Machine-learning estimates, not calculations

YbHg (111) deposited on CaTi2O4 (010) / ML-r2SCAN+rVV10 / work of separation (WoS) 1.81 J m⁻²
P4/mmm TiAlN2(001) [rock salt (100)] on Fm-3m MgSe(100) / ML-r2SCAN+rVV10 (remark: this method failed a lab check: work of separation) / work of separation (WoS) 0.9 J m⁻²
I4/mmm OsAl2(101) on Pa-3 RuTe2(110) / ML-r2SCAN+rVV10 / work of separation (WoS) 2.33 J m⁻²
CoSi2 (111) deposited on TiAl3 (001) / ML-r2SCAN+rVV10 / work of separation (WoS) 3.38 J m⁻²
TaN (11-20) (P-6m2) deposited on ScSb (100) / ML-r2SCAN+rVV10 / work of separation (WoS) 2.23 J m⁻²
LiC (011) deposited on Cu3TaSe4 (100) / ML-r2SCAN+rVV10 / work of separation (WoS) 0.78 J m⁻²
Au(001) on Y2SiO5(001) (X2 oxyorthosilicate structure) / ML-r2SCAN+rVV10 (remark: this method failed a lab check: a work of adhesion's change between two substrates) / interfacial cleavage energy 0.9 J m⁻²
CuSe2 (101) deposited on cubic GaN (100) / ML-r2SCAN+rVV10 (remark: this method failed a lab check: work of separation) / work of separation (WoS) 2.35 J m⁻²